Estimates, from a fitted model

# ML-estimated C44 [gigapascals]; ML-estimated energy of formation [eV/atom]; ML-estimated heat conductivity [W/(m K)]; ML-estimated highest optical phonon frequency [cm⁻¹]; ML-estimated compression modulus [GPa]
Zr3Si 60 -0.63 6.6 330 110
Tm0.85Ho0.15Ni2B2C 61 -0.51 20.4 1086 190
LiTaS3 30 -1.2 1.53 437 50
YPr [Im-3m, no. 229] 21 -0.05 11.3 129 35
Lu2O 65 -2.1 12.0 335 110
Na3GdYBr9 7.6 -2.0 0.63 215 18
Al0.8Co6.32Ir0.22W0.66 140 -0.10 17.7 329 200
Nb0.8Mo0.2 30 -0.06 50 231 190
ordered K0.5Cs0.5Cl 5.3 -2.3 1.38 144 17
selenium hexafluoride 2.5 -1.6 1.47 836 6.9
CrIr3Rh2 210 -0.11 69 236 290
ordered Al0.5Ga0.5Cu [Fm-3m, no. 225] 64 -0.18 81 312 110
Ti6AgGe6Ru6 78 -0.63 3.12 332 180
SbF5 [P63/mmc] 9 -2.3 2.40 752 13
GaAsSe4 21 -0.34 1.63 309 22
H1.9F0.1 [P63/mmc, no. 194] 0.52 -0.05 3.56 3843 1.6
H1.94Si0.06 0.48 0.01 2.66 3618 1.5
Rh5Si3 100 -0.79 11.0 422 220
Al2Cr2GeO10 42 -2.3 4.36 996 72
Rh0.7Pb2.3 20 -0.12 8.4 158 57
germanium monoxide 43 -1.4 6.4 571 40
Ta0.55W0.45 90 -0.09 62 197 240
Ba0.1Sr0.9ClF 26 -3.6 1.63 320 53
Ca6Si5C2 38 -0.40 5.8 658 63
Tl0.5Pb0.5 11 -0.05 26.5 64.9 33
CePd5Rh 68 -0.48 30.1 232 160
calcium dichromate [P42/nmc, no. 137] 15 -2.1 3.07 989 32
Ni54Eu23Al23 40 -0.45 16.5 298 90
CsAs3 6.0 -0.32 0.98 314 12
Ag0.5Sn0.5 23 -0.01 55 158 62
Ho5In4Ni2Ir2 48 -0.67 14.5 222 90
Zn0.95Hg0.05 37 -0.05 77 187 69